Surrogate-model predictions

[ML-predicted r2SCAN+rVV10] P21/c HfO2(111) on P4/nmm BiOI(001): interface separation energy = 0.26 J/m2
[ML-predicted r2SCAN+rVV10] NbO(110)/Co(0001) interface (remark: this method has passed no lab check, and failed one on pairs that react): work of interfacial separation per unit area = 3.27 J/m2
[ML-predicted r2SCAN+rVV10] K2S3(110)/CaAgAs(0001) stack: interface separation energy = 0.77 J/m2
[ML-predicted r2SCAN+rVV10] MnIr(110)/GaAs(110) stack (remark: this method failed a lab check: work of separation): interface separation energy = 2.61 J/m2
[ML-predicted r2SCAN+rVV10] PdCoO2(0001)/HfB12(110) stack: interface separation energy = 5.36 J/m2
[ML-predicted r2SCAN+rVV10] I4/mmm ZrH2(101) on C2/m CuAl(001): interface separation energy = 2.23 J/m2
[ML-predicted r2SCAN+rVV10] PdCu3(100)/Fe(100) stack: interface separation energy = 3.05 J/m2
[ML-predicted r2SCAN+rVV10] MgCu2(110)/SiO2(110) [I-42d] stack (remark: this method failed a lab check: work of separation): interface separation energy = 1.9 J/m2